Neural-network predictions (not calculations).

[ML-r²SCAN] crystalline NbTiC2/amorphous HfO2 interface, interfacial oxygen 2 nm⁻² (remark: a learned potential made the glass): unrelaxed work of separation = 3.1 J/m²
[ML-r²SCAN+rVV10] monolayer GaS on Sc(0001): unrelaxed work of separation = 6.0 J/m²
[ML-r²SCAN+rVV10] amorphous 52.5GeO2-38.3ZnO-9.3Al2O3 (mol%) (remark: a learned potential made the glass): density = 4.5 g/cm³
[an ML model of a dielectric-dependent hybrid + spin-orbit coupling] NaSbO3/La0.5Y0.5Ga0.25Sc0.75O3, strained to YInO3 (001) (remark: this method failed a lab check): hole barrier from the first layer into the second = -0.6 eV
[ML-HSE06 + spin-orbit coupling] In0.375Ga0.625As0.5Sb0.5/InP on InP(001) (remark: this method failed a lab check): hole barrier from the first layer into the second = 1.0 eV
[ML-r²SCAN+rVV10] Cmcm YSi(010) on C2/m Ni3Sn4(001) (remark: this method failed a lab check): work of separation = 2.0 J/m²
[ML-r²SCAN] BiCu4Al8 (I4/mmm): phonon-limited resistivity at 300 K = 14 μΩ cm
[an ML model of a dielectric-dependent hybrid + spin-orbit coupling] La0.5Bi0.5Al0.25Sc0.75O3/CaZr0.5Ti0.5O3, strained to GdScO3 (001) (remark: this method failed a lab check): hole barrier from the first layer into the second = 1.1 eV
[ML-r²SCAN] amorphous Si57Ta43 oxide (remark: a learned potential made the glass): formation energy = -2.9 eV/atom
[ML-r²SCAN+rVV10 with HSE06 band edges] R-3m RbLaO2(10-11) on Pbcn AlTaO4(010): valence offset (film less substrate) = 0.4 eV
[ML-r²SCAN+rVV10] Cd2GeI6 (R-3m): bulk modulus = 18 GPa
[ML-r²SCAN] BeInGaSiP4 (I-4, #82), (1 0 0) slab: surface energy = 1.0 J/m²
[ML-r²SCAN+rVV10 with HSE06 band edges] Ru(10-11) contact to ML MoSSe (S side down) (remark: this method failed a lab check): electron barrier = 0.7 eV
[ML-r²SCAN+rVV10 with HSE06 band edges] tetragonal ZrH2(101) on top of tetragonal InGaAs2(001) [zincblende (100)] (remark: this method failed a lab check): electron barrier = 0.1 eV
[ML-r²SCAN+rVV10] amorphous 72.1Al2O3-19.8CaO-8.1P2O5 (mol%) (remark: a learned potential made the glass): formation energy = -3.2 eV/atom
[ML-r²SCAN+U] Ti2CaO4 (Fdd2, #43) (remark: without LO-TO splitting): highest zone-center phonon = 681 cm⁻¹
[ML-r²SCAN+D3] a-As55Sb11S34 (remark: a learned potential made the glass): estimated gap without tail states = 1.5 eV
[ML-r²SCAN] CaAgScSe3 (P21/m) (remark: without LO-TO splitting): highest zone-center phonon = 254 cm⁻¹
[ML-r²SCAN+rVV10 with HSE06 band edges] Ag(001) deposited on LiNbO3(11−20) (lithium niobate structure): electron barrier = 0.7 eV
[ML-r²SCAN and r²SCAN+rVV10] Sr5PbSe6 (P-4): static dielectric constant = 19
[ML-r²SCAN] Hf2CuB2 (Cmmm, #65), (0 1 0) slab: surface energy = 2.3 J/m²
[ML-r²SCAN+rVV10] tetragonal NbP(103)/trigonal CaIr2P2(0001) interface (remark: this method failed a lab check): work of separation = 2.4 J/m²
[ML-r²SCAN+rVV10] Tl8SrPb3Cl16 (C2/m, #12): formation energy = -1.4 eV per atom
[ML-r²SCAN] KHg(CO3)F (P-6c2, #188): static dielectric constant = 8
[ML-r²SCAN] ZrPt (Pm-3m, #221), (1 1 0) slab: adsorption energy of H2O by r2SCAN = -0.8 eV
[ML-HSE06] ZnPdF6 (R-3, #148), S-on-F substitution (SF) (remark: further charges may be stable): transition level above valence band (+1/0) = 1.8 eV
[ML-r²SCAN with HSE06 band edges] Be2Sn2As3P (C2, #5), In-on-Sn substitution (InSn) (remark: further charges may be stable): transition level above valence band (0/-1) = 0.0 eV
[ML-r²SCAN] a-Ta0.62Ti0.38O1.06N0.833 (remark: a learned potential made the glass): static dielectric constant = 29
[ML-r²SCAN+rVV10] K3Cu3Sb2 (R-3m): bulk modulus = 24 GPa
[ML-r²SCAN+U] VYMn2As5 (P4/mmm, #123), neutral As vacancy (Vac(As)), As-rich regime: formation energy = 1.0 eV
[ML-r²SCAN0] Sr24VSi7O40 (I-4m2, #119): formation energy = -3.2 eV per atom
[ML-r²SCAN] Mg2BeSiB2C2 (P3m1, #156): formation energy = -0.1 eV per atom